According to ML-DFT (r2SCAN), glassy Si0.62K0.27P0.11O1.65 (remark: a learned potential made the glass) has a total dielectric constant (electronic + ionic) of 5.25. According to ML-DFT (r2SCAN), glassy Al0.53P0.21Ti0.13Nb0.13O1.905 (remark: a learned potential made the glass) has a total dielectric constant (electronic + ionic) of 9.4. At the ML-DFT (r2SCAN) level, glassy Sn0.53Ga0.28Ta0.19O1.955 (remark: a learned potential made the glass) shows a total dielectric constant (electronic + ionic) of 14.5. At the ML-DFT (r2SCAN) level, glassy In0.76W0.16Sn0.08O1.78 (remark: a learned potential made the glass) shows a total dielectric constant (electronic + ionic) of 16.9. According to ML-DFT (r2SCAN), glassy LaOxNy (N/(N+O) = 0.46) (remark: a learned potential made the glass) has a total dielectric constant (electronic + ionic) of 28.2. At the ML-DFT (r2SCAN) level, amorphous Mo44La30Hf26 oxynitride with 60% N (remark: a learned potential made the glass) shows a total dielectric constant (electronic + ionic) of 24.6. At the ML-DFT (r2SCAN) level, amorphous B61Al17Co14Si8 oxide (remark: a learned potential made the glass) shows a total dielectric constant (electronic + ionic) of 4.79. At the ML-DFT (r2SCAN) level, glassy Sn0.72Ga0.19Pb0.09O1.815 (remark: a learned potential made the glass) shows a total dielectric constant (electronic + ionic) of 14.9. At the ML-DFT (r2SCAN) level, glassy Si0.36Mg0.24Nb0.22Al0.18OxNy (N/(N+O) = 0.6) (remark: a learned potential made the glass) shows a total dielectric constant (electronic + ionic) of 13.1. At the ML-DFT (r2SCAN) level, amorphous Al60W21Y19 oxide (remark: a learned potential made the glass) shows a total dielectric constant (electronic + ionic) of 11.1. According to ML-DFT (r2SCAN), glassy Ti0.72Sr0.14Ge0.14O1.86 (remark: a learned potential made the glass) has a total dielectric constant (electronic + ionic) of 21.9. At the ML-DFT (r2SCAN) level, glassy Zr0.53Hf0.47OxNy (N/(N+O) = 0.55) (remark: a learned potential made the glass) shows a total dielectric constant (electronic + ionic) of 28.1. At the ML-DFT (r2SCAN) level, amorphous Hf49Rh29Zr22 oxide (remark: a learned potential made the glass) shows a total dielectric constant (electronic + ionic) of 19.8. According to ML-DFT (r2SCAN), glassy Zr0.91B0.09OxNy (N/(N+O) = 0.07) (remark: a learned potential made the glass) has a total dielectric constant (electronic + ionic) of 23.3. At the ML-DFT (r2SCAN) level, amorphous Hf78Si13Ta9 oxynitride with 50% N (remark: a learned potential made the glass) shows a total dielectric constant (electronic + ionic) of 22.5. At the ML-DFT (r2SCAN) level, amorphous Sn44Si24Zr22Sb10 oxide (remark: a learned potential made the glass) shows a total dielectric constant (electronic + ionic) of 12.7.